Surrogate-model predictions

We ran ML-estimated HSE06 on phosphorus substituting for silicon next to an antimony atom occupying a carbon site in 4H-SiC (remark: shallow levels aren't counted) and found that its energy of the +2/0 transition above the valence band top is 2.64 eV.
When Al at a Hf site next to an extra, interstitial K atom in polar orthorhombic HfO2 is calculated with estimated HSE06, the charge-conserving binding energy for Al_Hf(-1) + K_i(+1) → Al_Hf–K_i(0) is 0.94 eV.